Values estimated by a neural network for real and hypothetical materials

Formula & Space group & Case & Theory & Result \\
\hline
ordered Hf$_{0.5}$Ti$_{0.5}$Ga & #109 & - & ML-r²SCAN & interband ε2 (1.25 eV) 27.5 \\
TaNiSe$_{5}$ & Cmcm & - & ML-r²SCAN+rVV10 & width of hyperbolic range 0.360 eV \\
CaGa2 & P6/mmm & - & ML-r²SCAN & interband ε2 (5 eV) 6.95 \\
Ag$_{6}$Zn$_{5}$Sb & P$\bar{1}$ & - & ML-r²SCAN & density 8.98 g/cm³ \\
EuHAt & P4/nmm & - & ML-r²SCAN+rVV10 & distance to the next valence band of its spin 0.000 eV \\
Ca(AsF6)2 & P-1 & at 300 K & ML-r²SCAN+rVV10 & lattice thermal diffusivity 0.332 mm²/s \\
Mg$_{14}$V$_{16}$SiH$_{2}$Se$_{34}$O$_{6}$ & Iba2 & - & ML-HSE06 & magnetisation 0.189 T \\
Zr$_{12}$Zn$_{3}$Ga$_{10}$Co$_{2}$Sn & I4/mmm & - & ML-r²SCAN & interband ε2 (0.75 eV) 42.8 \\